Surrogate-model predictions

According to estimated HSE06, a Zn atom occupying an Al site next to interstitial Mn in α-Al2O3 (remark: shallow levels aren't counted) has a E(0/-1) − E_VBM of 5.85 eV.